Estimates, from a fitted model

The ML-estimated elastic constant c11 of MnGa0.01Al0.99Cu2 is of order 170 GPa.
pretty sure the ML-estimated incompressibility of Sr9Fe2O12 is 110 GPa
In contrast, In3K2I5 has an ML-estimated band gap E_g of 2.34 eV.
The ML-estimated band gap of RbSmBiSe4 is generally given as 1.61 electron volts.